Approximate values from a learned model for materials that may not exist (not calculations)

Formula	Symmetry	Functional	Young's modulus E [GPa]
Na3Nb8Ag3O23	#17	ML-r2SCAN	150
Y3BeRe3Si8	#99	ML-PBEsol	209